Surrogate-model predictions

We ran ML-r²SCAN+rVV10 on Pm-3m Cu3Au(100) on Fm-3m ZrB12(100) and found that its work of separation is 3.72 J/m².

When Mg(0001) (P63/mmc) on YP(100) (Fm-3m) is calculated with ML-r²SCAN+rVV10, the work of separation is 0.92 J/m².